A fitted model's guesses for real and hypothetical materials (not first-principles results):

Calculations on Nb on Zr's site in ZrW2O8 [P213] with an ML model of the study of a defect (r2SCAN, against HSE06's band edges) (remark: further charges may be stable) yield a defect formation energy at mid-gap under the most favorable growth conditions of 0.26 eV. Calculations on Mg2GeS3 [Cc] with ML-r2SCAN meta-GGA yield a modulus of rigidity (G) of 19.0 GPa.